Surrogate-model predictions

ML-estimated HSE06 gives one Si atom in place of a host O atom adjacent to Y on the Al sublattice in α-Al2O3 (remark: shallow levels aren't counted) a transition level above valence band (+4/+2) of 2.5 eV. surrogate HSE06 predicts that a nearest-neighbor pair of a lithium interstitial and an extra, interstitial lithium atom in silicon has a pair binding energy (Li_i(+1) + Li_i(+1) → Li_i–Li_i(+2)) of -0.39 eV. ML-HSE06 predicts that the F_O-Fe_i pair in rutile TiO2 has a binding energy at E_F = mid-gap of -0.03 eV. surrogate HSE06 gives F on O's site next to Nb on Hf's site in monoclinic HfO2 [P21/c] an association energy for F_O(-1) + Nb_Hf(-1) → F_O–Nb_Hf(-2) of 0.27 eV. ML-HSE06 predicts that the Hf_Si substitutional defect directly beside substitutional Te on the O site in α-quartz SiO2 has a binding energy with pair and constituents neutral of 0.44 eV. surrogate HSE06 predicts that a nearest-neighbor pair of interstitial chlorine and fluorine at a carbon site in 4H-SiC has a binding energy when E_F lies at the valence band's top of -0.01 eV. estimated HSE06 predicts that substitutional Lu on the B site paired with S at a site normally held by N at nearest-neighbour distance in cubic BN has a binding energy, neutral complex from neutral partners of 0.02 eV. estimated HSE06 gives Se at a site normally held by N directly beside O at a site normally held by N in β-Si3N4 [P63/m] a binding energy of the pair in charge state -2 of 1.33 eV. ML-predicted HSE06 gives the La_Ge-N_i pair in α-Ge (remark: shallow levels aren't counted) a +2/+1 level, VBM-referenced of 0.05 eV. ML-HSE06 gives substitutional Y on the Ga sublattice paired with a Ga vacancy in wurtzite GaN (remark: shallow levels aren't counted) a +1/0 thermodynamic level (from VBM) of 0.62 eV. ML-HSE06 gives a silver atom occupying a tin site paired with tellurium in place of one oxygen atom in rutile SnO2 [P42/mnm] (remark: shallow levels aren't counted) a transition level below conduction band (+5/+3) of 1.93 eV. ML-predicted HSE06 predicts that a nearest-neighbor pair of a F atom at an interstitial site and a Ti_Ga substitution in zinc-blende GaP has an energy lowering upon pairing, Ti_Ga(0) + F_i(-1) → Ti_Ga–F_i(-1) of 0.41 eV. ML-estimated HSE06 gives diffusing Se interstitials carrying total charge 0 in ZrO2 [P21/c] (monoclinic) a diffusion barrier of 1.98 eV. surrogate HSE06 predicts that a Ti atom occupying a Ga site next to Y replacing a Ga atom in β-Ga2O3 has a pair binding energy at total charge 0 of 0.04 eV. estimated HSE06 predicts that the Sn-on-Ca substitution in the first coordination shell of substitutional Na on the Ca site in CaF2 [Fm-3m] has a binding energy (positive if they attract) (Na_Ca(-1) + Sn_Ca(-1) → Na_Ca–Sn_Ca(-2)) of -0.27 eV.